Surrogate-model predictions for possibly hypothetical materials (not calculations):

Compound & Symmetry & Case & Theory & Remark & Result \\
\hline
CaCuGa4 & No. 63 & - & ML-DFT-r2SCAN & - & ΔH_f -0.3 eV/atom \\
IrGa/InAlAs2(110) stack & - & - & ML-DFT-r2SCAN & - & interface energy E_int 0.7 J/m^2 \\
CdSTe (37.5% Te)/HgCdSe (25% Hg) heterojunction on a (001) InAs substrate & - & - & ML-HSE06 + SOC & this method failed a lab check & valence band offset ΔE_v (positive if lower in Hg0.25Cd0.75Se) 0.2 eV \\
strontium indium sulfide & No. 70 & In-site Cr (Cr_In) & ML-DFT-HSE06 & further charges may be stable & (0/+1) charge transition level above the VBM 0.9 eV \\
Pu2Ni2Sn & No. 186 & vacancy-mediated Sn self-diffusion, path: the easiest & ML-r²SCAN on a learned potential's paths & - & migration energy 1.3 eV \\
InP/GaAs0.3125P0.1875Sb0.5 heterojunction on a (110) InP substrate & - & - & ML-HSE06 + SOC & this method failed a lab check & conduction band offset ΔE_c (positive if lower in InP) 0.2 eV \\
SrBiO(AsO4) & No. 2 & - & ML-DFT-r2SCAN & - & static ε_r 12 \\
Zr2Ni3Si5 & Ibam & (121) surface & ML-DFT-r2SCAN & - & work function φ 4.4 eV \\
TaMnNi14 & No. 8 & - & ML-DFT-r2SCAN & - & plasma frequency ω_p 3.0 eV \\
A15 tungsten & - & single arsenic impurity atom & ML-DFT-r2SCAN & - & ΔH_sol (elemental solute reference) 1.5 eV \\
Rh(001) on WC-ended W2C(110) (ζ-Fe2N structure) & - & - & ML-r²SCAN+rVV10 & this method failed a lab check & interfacial cleavage energy 5.1 J/m^2 \\
amorphous Si63Al24Li13 oxide & - & - & ML-r²SCAN+rVV10 & a learned potential made the glass & Young's modulus E 74 GPa \\
La3PO3 & No. 164 & temperature: 300 K & ML-DFT-r2SCAN & - & κ_L (isotopically pure) 4 W m⁻¹ K⁻¹ \\
P4/mmm NbRu(101) grown on I4/m Zr5Te4(110), coincidence cell 3 & - & - & ML-r²SCAN+rVV10 & this method failed a lab check & work of separation (WoS) 2.2 J/m^2 \\
SrHfO3/BiYO3 heterojunction on a (001) PrScO3 substrate & - & - & an ML model of a dielectric-dependent hybrid + SOC & this method failed a lab check & conduction band offset ΔE_c (positive if lower in SrHfO3) -1.3 eV \\
LiV8O14 & No. 6 & (101) slab & ML-DFT-r2SCAN & - & work function φ 4.2 eV \\
ZrGa/Ga2AsSb(110) stack & - & - & ML-DFT-r2SCAN & - & interface energy E_int 0.4 J/m^2 \\
CsAgSiAs2 & No. 67 & (100) slab, from the bulk band edges & ML-DFT-HSE06 & - & ionization potential (IP) 3.3 eV \\
melt-quenched amorphous Si16.2Lu13.2Al7.4O63.2 & - & - & ML-r²SCAN+rVV10 & a learned potential made the glass & formation energy per atom (E_form) -3.3 eV/atom \\
Zr5Ge3/AlGaN2(10-10) stack & - & - & ML-r²SCAN with HSE06 band edges & this method failed a lab check & n-SBH 1.6 eV \\
Al15P9W2Se13 & No. 150 & P-site N (N_P) & ML-r²SCAN with HSE06 band edges & further charges may be stable & (-1/0) charge transition level above the VBM 1.2 eV \\
F-43m GaAs(110) covered by Cmcm YGe(111) & - & - & ML-r²SCAN+rVV10 with HSE06 band edges & this method failed a lab check & n-SBH 0.7 eV \\
CaMg14CoO16 & No. 47 & (001) slab, from the bulk band edges & ML-r²SCAN+U+rVV10 & - & ionization potential (IP) 4.2 eV \\
In0.5625Ga0.4375As0.0625Sb0.9375/In0.25Ga0.75As0.3125Sb0.6875 on InAs(001) & - & - & ML-HSE06 + SOC & this method failed a lab check & valence band offset ΔE_v (positive if lower in In0.25Ga0.75As0.3125Sb0.6875) 0.3 eV \\
Cs4RbTl2Sn6Br19 & No. 2 & (1-11) slab & ML-r²SCAN+rVV10 & - & ionization potential (IP) 5.6 eV \\
Pnma Ca2SiO4(010) on Immm Rb2PtS2(011) & - & - & ML-r²SCAN+rVV10 with HSE06 band edges & - & valence band offset ΔE_v (positive if lower in Rb2PtS2) -2.5 eV \\
NaKGa2P2O7 & Imm2 & - & ML-DFT-r2SCAN & - & hole effective mass m_h* 2.7 m0 \\
Cu6Te2PAuS6 & C2/m & - & ML-DFT-r2SCAN & without LO-TO splitting & highest optical phonon frequency at Γ 474 cm-1 \\
VFe14Ge & No. 225 & (100) slab & ML-RPBE & - & RPBE adsorption energy of H -0.5 eV \\
MgZnCuO4 & P4122 & - & ML-r²SCAN+U and HSE06 & - & static ε_r 12 \\
CuAu(101)/PdSi(111) interface & - & - & ML-r²SCAN+rVV10 & this method failed a lab check & interfacial cleavage energy 2.5 J/m^2 \\
BaP10 & No. 36 & P-site Se (Se_P) & ML-r²SCAN with HSE06 band edges & further charges may be stable & (0/+1) charge transition level above the VBM 1.3 eV \\